Calculated results with some random noise added

| Crystal | Symmetry | Case | Functional | Remark | Result |
|---|---|---|---|---|---|
| bixbyite In2O3 | Ia-3 | vacancy of In next to interstitial F | approximate HSE | v_In–F_i(0) can rearrange into a lower defect; the host may rearrange around v_In–F_i(0); v_In–F_i can rearrange into a lower defect; F_i can rearrange into a lower defect | E_bind ((V_In–F_i)^0 from V_In^0 + F_i^0, positive means attraction) 0.98 eV |
| wurtzite GaN | - | Si_Ga-Al_Ga associate | approximate HSE | - | E_bind (EF = Ev + Eg/2, positive means attraction) 0.05 eV |